Estimated by a model fitted to DFT

1. rhombohedral BaSnF₆(112̄0)/rhombohedral Sb₂Te₃(0001) stack: ML-r2SCAN+rVV10 interfacial work of separation 0.24 J m⁻²